At the ML-r2SCAN+rVV10 level, indium gallium tin oxide glass (Ga/(In+Ga+Sn) = 0.24, Sn/(In+Ga+Sn) = 0.07) (remark: a learned potential made the glass) shows a Young's modulus of 112 GPa.